Estimates, from a fitted model

Columns: ML-estimated bulk modulus [GPa]; ML-estimated shear modulus [gigapascals]
CaFe₂Al₉, 93, 58
ZrMn₂P₁₂, 114, 93
DyAlH₆O₆, 72, 35.6
Sr₂InO₃, 94, 52
cadmium cobaltite, 212, 63
TaTi₂, 124, 27.4
H₃S₆N₅, 11.3, 6.2
Zn₃Mo₃N, 206, 102